# Learned estimates of DFT results for known or invented materials

[ML-DFT (r2SCAN)] Co3Mg4 (Immm, orthorhombic), (101) surface: surface energy γ = 1.2 J/m2